# Predictions of a model fitted to DFT (not first-principles results)

| formula | theory | remark | electron barrier [eV] |
|---|---|---|---|
| MgAu on Ge(001) | ML-r2SCAN with HSE06 band edges | this method failed a lab check | 0.55 |
| ScAu on Ge(001) | ML-r2SCAN with HSE06 band edges | this method failed a lab check | 0.25 |
| V3Sb/Ge(100) metal-semiconductor junction | ML-r2SCAN with HSE06 band edges | this method failed a lab check | 0.59 |
| PtPb4/GaN(0001) metal-semiconductor junction | ML-r2SCAN with HSE06 band edges | this method failed a lab check | 0.81 |
| Cr3Ga on Ge(001) | ML-r2SCAN with HSE06 band edges | this method failed a lab check | 0.56 |
| TaB2/β-Ga2O3(-201) metal-semiconductor junction | ML-r2SCAN with HSE06 band edges | this method failed a lab check | -0.01 |
| LaZn5/SiGe(100) metal-semiconductor junction | ML-r2SCAN with HSE06 band edges | this method failed a lab check | 0.45 |
| Nb3Sn/diamond(111) metal-semiconductor junction | ML-r2SCAN with HSE06 band edges | this method failed a lab check | 4.01 |